# Predictions of a model fitted to DFT for possibly hypothetical materials

Calculations on YNiRhGa (I-4m2) with ML-r2SCAN meta-GGA yield a width of the hyperbolic frequency range of 0.00 eV.